Estimates from a network trained on simulations (not calculations)

ML-r²SCAN+rVV10 gives non-crystalline Ga–Zr–O–N (31.6 at.% Ga, 8.4 at.% Zr, 51.6 at.% O and 8.4 at.% N) (remark: a learned potential made the glass) a Young's modulus of 122 GPa.

ML-r²SCAN+U gives Cs2FePuO6 (Fm-3m) a predicted band gap of 1.27 eV.

ML-r²SCAN+rVV10 gives HfGeSe4 (Cmc21) (remark: without LO-TO splitting) a highest zone-center phonon frequency of 288 cm-1.

ML-r²SCAN+rVV10 gives Mg3TaV3InOs8 (P4mm, tetragonal) a shear modulus of 121 GPa.

ML-r²SCAN+rVV10 gives FrRbBr2 (R-3m, rhombohedral) a hole mass of 3.5 m_e.

ML-hybrid DFT (HSE06) predicts that a Cl monovacancy in CrBrCl2 (Cmcm, orthorhombic) (remark: further charges may be stable) has a transition level above valence band (+1/0) of 1.51 eV.

ML-DFT (r2SCAN) gives Sc in Rh at 800 K a free energy of segregation to grain boundaries of -0.44 eV.

ML-r²SCAN+rVV10 with HSE06 band edges predicts that monolayer Bi2Se3 supported on 1T-TaS2 (remark: this method failed a lab check) has an electron barrier of -0.20 eV.

ML-DFT (r2SCAN) predicts that NbRh3 on CdZnTe2(001) has an interface energy of 0.97 J/m².

ML-DFT (r2SCAN) gives amorphous Si61Sc22La17 oxide (remark: a learned potential made the glass) a formation energy of -3.23 eV/atom.

ML-DFT (r2SCAN) gives AlZn2Cu (P4/mmm, tetragonal) a shear modulus of 35.7 GPa.

ML-r²SCAN+U gives BaMn(CO3)2 (P-31c, trigonal) (remark: without LO-TO splitting) a highest zone-center phonon frequency of 1420 cm-1.

ML-DFT (r2SCAN) gives a neutral N monovacancy in Ta2Mo3PN (P2/m, monoclinic) (under nitrogen-rich conditions) a formation energy of 2.25 eV.

ML-HSE06 with spin–orbit coupling gives AlAs0.25P0.75/GaAs0.6875Sb0.3125 on GaAs(001) (remark: this method failed a lab check) a hole barrier from the first layer into the second of -1.31 eV.

ML-r²SCAN+D4 gives WSeO (P-6m2, hexagonal) (temperature: 300) a mean lattice thermal conductivity with one isotope of each element at 300 K by the Boltzmann equation in r2SCAN of 90 W/(m K).

ML-DFT (r2SCAN) gives a dilute Zr dopant in face-centered cubic Ag a heat of solution from its element of 0.39 eV.